# Surrogate-model predictions (not calculations)

Formula, Functional, Interface energy [J m⁻²]
CrB2–ZnO(10-10) interface, ML-r2SCAN meta-GGA, 1.91